Within ML-r2SCAN, chromium dissolved at low concentration in beta-Co is found to have a dissolution energy from the elemental solute of 0.36 eV.

amorphous Ge-Te-In (39 at.% Te and 18 at.% In, balance Ge) was studied in ML-r2SCAN+rVV10 (remark: a learned potential made the glass), where its density ρ equals 5.70 g cm⁻³.

Within ML-r2SCAN, RhOs₁₃ [Fm-3c] is found to have a shear elastic modulus of 249 GPa.

Co₃MnF₁₂ [C2/c] was studied in ML-r2SCAN+U, where its me* equals 8.8 m_e.

TiCo₂NiSnO₇ [C2/m] was studied in ML-r2SCAN+U, where its effective hole mass equals 4.6 m_e.

Within ML-r2SCAN+rVV10, Pr2TaReSb6MoS18 [P1] is found to have a shear elastic modulus of 18.3 GPa.

Within ML-r2SCAN+U, MnTlV₄Cr₃O₁₈ [Fdd2] is found to have a formation energy from the elements of -2.13 eV per atom.

Within ML-r2SCAN+rVV10 with HSE06 band edges, hexagonal ZnO (10-10) covered by tetragonal Ba₂ZrO₄ (001) is found to have a valence band offset of Ba₂ZrO₄ with respect to ZnO of -0.26 eV.

Within an ML model of the study of a defect (r2SCAN, against HSE06's band edges), a H interstitial in Ag₂Ga₂Se₃S [C2] (remark: further charges may be stable) is found to have a defect formation energy at mid-gap under the most favorable growth conditions of 1.37 eV.

Within ML-r2SCAN, BeInBS4 [I-4] (remark: without LO-TO splitting) is found to have a highest optical phonon frequency at Γ of 684 cm⁻¹.

Within ML-r2SCAN, LaIr₂As₂ [P4/nmm] (remark: without LO-TO splitting) is found to have a highest optical phonon frequency at Γ of 259 cm⁻¹.

Within ML-r2SCAN, ScAsO₄ [P2₁/c] is found to have a r2SCAN electronic dielectric constant of 3.74.

Paired Pb-on-W and W-on-Pb antisites in MgMoPbWS₈ [I2₁2₁2₁] (charge: 0) was studied in ML-r2SCAN+rVV10, where its defect formation energy E_form of a closely spaced antisite pair equals 2.68 eV.

tetragonal SrWO₄ (001) covered by orthorhombic PdSe₂ (001) was studied in ML-r2SCAN+rVV10 with HSE06 band edges, where its valence band offset of PdSe₂ with respect to SrWO₄ equals 3.16 eV.

amorphous La69Si17Ba14 oxide was studied in ML-r2SCAN (remark: a learned potential made the glass), where its formation energy per atom (ΔEf) equals -3.40 eV per atom.

CaYGaCO₆ [Pc] was studied in ML-r2SCAN+rVV10, where its shear elastic modulus equals 78 GPa.

Ba₃ZrO₅ [C2] was studied in ML-r2SCAN, where its me* equals 0.87 m_e.

Within ML-r2SCAN+rVV10, amorphous In-Sb (31 at.% Sb, balance In) (remark: a learned potential made the glass) is found to have a density ρ of 6.54 g cm⁻³.

amorphous Co71Nb29 was studied in ML-r2SCAN (remark: a learned potential made the glass; the modulus is about 15% above a fully relaxed glass's), where its E equals 155 GPa.

Pca21 HfO2(110) on C2/c BiO2(11-1) was studied in ML-r2SCAN+rVV10 (remark: this method failed a lab check), where its separation work equals 1.69 J/m2.

Ag₃BSbP [P2₁3] was studied in ML-r2SCAN+rVV10, where its effective hole mass equals 0.76 m_e.

K(110) on TiO2(110) (brookite structure) was studied in ML-r2SCAN+rVV10 (remark: this method failed a lab check), where its ideal work of separation (W_sep) equals 1.18 J/m2.

YBiS₃ [P2₁/m] was studied in ML-HSE06, where its optical permittivity ε_opt equals 7.10.

hexagonal Nb₂AlC (0001) on top of cubic LaPt₂ (110) was studied in ML-r2SCAN+rVV10 (remark: this method failed a lab check), where its separation work equals 3.80 J/m2.

Ag₃InF₆ (010) [P2₁/c] was studied in ML-r2SCAN, where its ionization energy equals 6.74 eV.

Within ML-r2SCAN, YRuAgGe₂ [I-4m2] is found to have a Drude plasma energy ħΩ_p of 3.85 eV.

Paired Sc-on-Ti and Ti-on-Sc antisites in ScTi₄N₅ [C2/m] (charge: 0) was studied in ML-r2SCAN, where its defect formation energy E_form of a closely spaced antisite pair equals -0.17 eV.

Within ML-r2SCAN, amorphous Ta-Al-P-Si (11 at.% Al, 10 at.% P and 5 at.% Si, balance Ta) (remark: a learned potential made the glass) is found to have a density ρ of 13.80 g cm⁻³.

Within ML-HSE06+SOC, the Ga₀.₃₁₂₅In₀.₆₈₇₅As/Al₀.₆₈₇₅In₀.₃₁₂₅As interface, (001) orientation, at the in-plane lattice constant of GaSb (remark: this method failed a lab check) is found to have a conduction band offset of In₀.₃₁₂₅Al₀.₆₈₇₅As with respect to In₀.₆₈₇₅Ga₀.₃₁₂₅As of 0.86 eV.

cubic RuSi (110) on top of trigonal ThCu₂P₂ (0001) was studied in ML-r2SCAN+rVV10 (remark: this method failed a lab check), where its separation work equals 2.00 J/m2.

The (02-21) surface of LaMg2P2 [P-3m1] was studied in ML-PBEsol, where its E_vac − EF equals 2.97 eV.

the AlP₀.₀₆₂₅As₀.₉₃₇₅/In₀.₁₂₅Al₀.₈₇₅As₀.₀₆₂₅Sb₀.₉₃₇₅ interface, (001) orientation, at the in-plane lattice constant of In₀.₃₁₂₅Ga₀.₆₈₇₅As was studied in ML-HSE06+SOC (remark: this method failed a lab check), where its valence band offset of AlAs₀.₉₃₇₅P₀.₀₆₂₅ with respect to In₀.₁₂₅Al₀.₈₇₅As₀.₀₆₂₅Sb₀.₉₃₇₅ equals -1.13 eV.